# Predictions of a model fitted to DFT

ML-r²SCAN predicts that Sc2La2Ge2N (No. 139) has a shear modulus of 55 GPa. ML-r2SCAN+rVV10 with HSE06 band edges predicts that a film of OsP2(010) on TiO2(100) (P42/mnm) has a valence band discontinuity ΔE_v (positive if higher in OsP2) of 1.83 eV. ML-r2SCAN+rVV10 gives Co4SbTe7 (No. 156) a bulk modulus K of 54 GPa. ML-r²SCAN gives PdCuInSc3 (No. 11) a bulk modulus K of 88 GPa. ML-RPBE gives the (010) surface of TaSi2P2SeS (Pnma) an O adsorption energy (RPBE) of 1.09 eV. ML-r2SCAN+rVV10 predicts that amorphous germanium-antimony-sulfur (13 at.% Ge, 21 at.% Sb and 66 at.% S) (remark: a learned potential made the glass) has an energy of formation from the elements of -0.20 eV per atom. ML-r2SCAN+rVV10 with HSE06 band edges gives Fe(110) deposited on LiTaO3(11−20) an E_c − E_F at the interface of 1.28 eV. ML-PBEsol+U gives Na3Ta3Si4Ge8W3O42 (P-1) (remark: without LO-TO splitting) a highest phonon wavenumber at q = 0 (without LO–TO splitting) of 1057 cm⁻¹. ML-r2SCAN+rVV10 predicts that monolayer α-In2Se3 (tetrahedral In down) on IrO2(110) has an unrelaxed separation energy per unit area of 1.08 J m⁻². ML-r²SCAN predicts that the Al5Ge (151) surface (No. 65) has a vacuum work function of 4.18 eV. ML-r²SCAN gives the FeMnCr6 (212) surface (No. 123) a vacuum work function of 4.11 eV. ML-HSE06 gives Zn2Hg3C10S10 (P312) a predicted band-gap energy of 2.12 eV.